compound, space group, case, functional, remark, formation energy with Fermi level in mid gap [eV]
K2Sn5Hg3Ge3S20, "P-1, no. 2", "native Sn interstitial, growth conditions most conducive to defect formation", ML-r2SCAN with HSE06 band edges, further charges may be stable, 0.9